| compound | theory | specific mass [g/cm3] |
|---|---|---|
| amorphous Si57Y28Ti15 oxide | an ML model of a learned potential | 3.3 |
| amorphous Sn-La-Y-Ti-O (cation ratio Sn:La:Y:Ti = 53:19:16:12) | an ML model of a learned potential | 5.0 |